Cu3ScS3 possesses an ML-estimated workfunction of 4.47 eV.